Estimated by a model fitted to DFT

Cmcm ZrGe2(010) on Cmc21 SrBi2Ta2O9(100); surrogate r2SCAN+rVV10 (remark: this method failed a lab check: work of separation); ideal work of separation: 2.52 J/m^2